Output of a DFT surrogate for possibly hypothetical materials (not calculations).

Q: What does ML-r²SCAN+rVV10 with HSE06 band edges give for the scheelite-type LiYF$_4$(101)–TiN(001) interface?
A: The Φ$_{Bn}$ is 2.59 eV.

Task: estimate the ML-DFT-HSE06 result for rhombohedral PbBiAlTiO6 [R-3m].
Answer: static dielectric constant ε$_0$ 80

Task: estimate the ML-r²SCAN+rVV10 result for the Co2Si-type Ni$_2$Si(210)–Pt(111) interface (remark: this method failed a lab check).
Answer: W$_{sep}$ 4.15 J m⁻²

Q: What does ML-r²SCAN and r²SCAN+rVV10 give for TlAuS [Pmma]?
A: The static dielectric constant ε$_0$ is 21.2.

Task: estimate the ML-DFT-HSE06 result for tetragonal CuCeO$_2$Br$_2$ [P4mm].
Answer: estimated energy band gap 1.75 eV

Q: What does ML-r²SCANh give for cubic LuBa$_2$SbO$_6$ [Fm$\bar{3}$m]?
A: The clamped-ion dielectric permittivity ε(∞) is 3.86.

Task: estimate the ML-DFT-r2SCAN result for Co$_{0.85}$Zr$_{0.13}$Hf$_{0.02}$ metallic glass (remark: a learned potential made the glass).
Answer: mass density 8.72 g cm⁻³

Q: What does ML-r²SCAN with HSE06 band edges give for the point defect V$_{\mathrm{Hg}}$ in triclinic HgSrS$_2$ [P1] (remark: further charges may be stable)?
A: The acceptor ionization energy (0/-1) is 1.24 eV.

Task: estimate the ML-r²SCAN+rVV10 with HSE06 band edges result for tetragonal CrO$_2$(110) deposited on cubic Ge(111) (remark: this method failed a lab check).
Answer: Φ$_{Bn}$ 0.79 eV

Q: What does ML-DFT-r2SCAN give for amorphous SiO$_2$/HfO$_2$ with a mixed-oxide dipole layer (75% Y, 25% Rb) (remark: a learned potential made the glass; this method failed a lab check; the HfO2 is largely crystalline)?
A: The threshold voltage shift ΔV$_{th}$ is -0.868 V.

Q: What does ML-r²SCAN+rVV10 give for rhombohedral ordered Hg$_{0.5}$Zn$_{0.5}$S [R3m] (remark: without LO-TO splitting)?
A: The highest-frequency Γ mode without LO–TO splitting is 316 1/cm.

Task: estimate the ML-r²SCAN+rVV10 with HSE06 band edges result for P4/nmm Bi2OS2(001) on I41/a CaZnF4(112).
Answer: E$_v$(Bi$_2$OS$_2$) - E$_v$(CaZnF$_4$) 4.31 eV